Estimates, from a fitted model

For each compound: ML-estimated Debye temperature [K]; ML-estimated formation enthalpy [eV/at.]; ML-estimated atomic volume [Å³]; ML-estimated modulus of rigidity [GPa]; ML-estimated highest phonon frequency [cm⁻¹]
Sr2Mn3P2O2, 310, -1.7, 16.73, 48.4, 480
CsBa2Se3, 160, -2.0, 37.9, 14.4, 156
Nb0.8Co0.95Ru0.05Sb, 360, -0.34, 17.67, 72, 285
Ba5Bi5Ga4, 150, -0.76, 34.9, 19.1, 182
Ag2ZnBr4, 110, -0.78, 28.8, 5.9, 197
LuCrSi, 320, -0.56, 17.67, 61, 348
HfMoZr, 220, -0.14, 20.3, 40.8, 229
Nb0.2Mo0.8B2 (P6/mmm, No. 191), 740, -0.45, 8.58, 186, 863
AuPb, 120, -0.11, 23.8, 17.7, 129
NbPb3, 130, 0.04, 25.2, 21.3, 145
NdTiCu, 210, -0.12, 21.0, 20.1, 217
Ba3Pt4Ge4, 200, -0.9, 23.9, 27.7, 246
Si3P, 500, -0.13, 19.40, 50, 545
CsBa2Bi2, 120, -0.9, 45.8, 10.1, 122
Li3Zn2VO6, 490, -2.2, 10.96, 38.1, 831
Cs2GeP2, 160, -0.52, 34.1, 8.6, 427
Sr5In4Bi5, 150, -0.67, 33.5, 18.2, 154
CeW2Ge2C, 310, -0.38, 16.50, 87, 568
ZrSb3, 270, -0.53, 25.0, 41.0, 200
Ba0.82Sr0.18Si2, 310, -0.46, 26.7, 28.6, 485
Ca2H8In3N7, 370, -0.34, 11.31, 28.9, 2959
Na3Cr3P2Se9, 220, -0.73, 22.9, 17.3, 399
Sc6KTe2, 280, -0.74, 25.5, 30.0, 257
V2Hg3O8 (P2_1/c, No. 14), 220, -1.5, 13.92, 21.8, 909